A fitted model's guesses for real and hypothetical materials.

## Fe3Zn2Al in P4/mmm
ML-r2SCAN results
Drude plasma energy (maximum over directions): 4.3 eV

## YTi3Ge2As6 in P-1
ML-r2SCAN results
Drude plasma energy (maximum over directions): 3.0 eV

## Sr2Cu3Au in P4mm
ML-r2SCAN results
position of the reflectivity dip: 573 nm

## PtSi3P2 in P1, C substituting for P, Δμ at the growth limit of lowest defect ΔHf
ML-r2SCAN with HSE06 band edges results
remark: further charges may be stable
defect formation energy ΔHD,q (q = -1, EF = EV): 2.2 eV

## Tl(TeO3)F in P-1
ML-r2SCAN+SOC results
spin-splitting coefficient αVB: 0.000 eV Å

## Mg3MoO6(01-12) surface in R-3
ML-r2SCAN results
predicted surface gap: 2.5 eV

## Cs10H24Ga2I6Bi2 in P-1
ML-HSE06 results
predicted min. direct gap: 4.0 eV

## CoNb4Al5 in P-3m1
ML-r2SCAN results
lightness in the CIE L*a*b* color space: 78